Output of a DFT surrogate for real and hypothetical materials (not calculations).

CaCoIn5 [P4/mmm]
functional: ML-DFT-r2SCAN
bulk modulus K: 58 GPa